Surrogate-model predictions

Formula	Symmetry	System	Method	Remark	Result
wurtzite AlN	P63mc	one O atom in an interstitial position in the first coordination shell of a single O atom replacing N	ML-predicted HSE06	shallow levels aren't counted	E(+1/-1) − E_VBM 2.04 eV
theta-Al2O3	C2/m	Hf replacing an Al atom next to a P_Al substitution	estimated HSE06	shallow levels aren't counted	-1/-3 level, VBM-referenced 6.16 eV
rock-salt MgO	-	Cl interstitial with a single P atom replacing Mg as its nearest neighbour	ML-HSE06	-	binding energy (attraction positive) for P_Mg(+1) + Cl_i(0) → P_Mg–Cl_i(+1) 1.54 eV
diamond (C)	-	H interstitial directly beside the Sc-on-C substitution	surrogate HSE06	-	binding energy associated with Sc_C(0) + H_i(+1) → Sc_C–H_i(+1) 2.45 eV
ZnO	P63mc	argon migration by the interstitial mechanism, wurtzite, charge 0	ML-predicted HSE06	-	rate-limiting migration barrier 0.85 eV
rutile SnO2	-	nearest-neighbour configuration of C substituting for Sn and the F_O substitutional defect	surrogate HSE06	-	binding energy associated with C_Sn(0) + F_O(+1) → C_Sn–F_O(+1) 1.04 eV
bixbyite In2O3	Ia-3	Mn at an interstitial site paired with substitutional Ti on the In site at nearest-neighbour distance	surrogate HSE06	-	E_B (neutral) 0.17 eV
4H-SiC	-	substitutional Re on the C sublattice diffusing with a C vacancy, q = -1	ML-r2SCAN	-	migration enthalpy 4.3 eV